Values estimated by a neural network for possibly hypothetical materials.

Within ML-HSE06 with spin-orbit coupling, K3NaHf2Te6 (C2/m) is found to have an estimated band gap of 1.43 eV.
Within ML-hybrid DFT (HSE06), C8H34Ca4N4O18Nb6 (P-1) is found to have an estimated band gap of 5.15 eV.
SrMoON2 (P21) was studied in ML-hybrid DFT (HSE06), where its estimated band gap equals 1.85 eV.
C11H11NO5Zn (P21) was studied in ML-hybrid DFT (HSE06), where its estimated band gap equals 4.81 eV.
Within ML-hybrid DFT (HSE06), Zr3Cu2S7 (P-3m1) is found to have an estimated band gap of 1.10 eV.
PbGe12Si11O48 (C2) was studied in ML-hybrid DFT (HSE06), where its estimated band gap equals 4.53 eV.
Within ML-hybrid DFT (HSE06), SiH4Te (Amm2) is found to have an estimated band gap of 3.05 eV.
Cs4KNp4CdO14 (P21) was studied in ML-hybrid DFT (HSE06), where its estimated band gap equals 2.85 eV.